formula  symmetry  system  theory  remark  ΔHf of the defect at EF = E_VBM + Eg/2 in its most favorable growth limit [eV]
orthorhombic Ta2MgO6  Pnma  N in an interstitial position (N_i)  an ML model of the study of a defect (r²SCAN, against HSE06's band edges)  further charges may be stable  4.99